Approximate values from a learned model for known or invented materials (not calculations):

amorphous 47MgO·20.5Y2O3·32.5SiO2 by ML-r²SCAN (remark: a learned potential made the glass) -> predicted E_gap (incl. tail states) 4.27 eV
junction between β-(InxGa1−x)2O3 (x = 0.125) and β-Al0.25In0.5Ga1.25O3 (substrate: β-Al0.25Ga1.75O3(010)) by an ML model of a dielectric-dependent hybrid+SOC (remark: this method failed a lab check) -> conduction band offset Ec(second layer) − Ec(first layer) -0.09 eV
Ta6Ti12In3W intermetallic (Cmme, No. 67) by ML-r²SCAN -> predicted bandgap 0.00 eV
C3NTa4 (Pm-3m, No. 221), N hopping between interstitial positions, path: the easiest by ML-r2SCAN on a learned potential's paths -> diffusion energy barrier 1.11 eV
Cs2SiOF5 (C222) by ML-r2SCAN+rVV10 -> compression modulus 24.8 GPa
Ni18GaO38 (nickel gallium oxide) (R-3, No. 148) by ML-r²SCAN -> modulus of rigidity 41.5 GPa
Y3MnGaS7 (yttrium manganese gallium sulfide) (P63, No. 173), v_S center, in the growth regime where the defect forms most readily by ML-r2SCAN+rVV10 with HSE06 band edges (remark: further charges may be stable) -> E_form (EF at midgap) 1.80 eV
HfIn7Co24 (Pmmm) by ML-r²SCAN -> compression modulus 149 GPa
Y2AgB3 (yttrium silver boride) (P6/mmm, No. 191), (11-20) face by ML-r²SCAN -> surface energy σ 1.46 J m⁻²
InGaZnO4(11-20)/cubic BaGeO3(100) heterojunction, fit 3 by ML-r2SCAN+rVV10 with HSE06 band edges -> valence band offset Ev(film) − Ev(substrate) -0.01 eV
δ-MoN-type MoN(0001)/Co(0001) interface by ML-r2SCAN+rVV10 (remark: this method failed a lab check) -> ideal work of separation (W_sep) 3.54 J m⁻²
CuAgAl (Ima2) by ML-r²SCAN -> compression modulus 124 GPa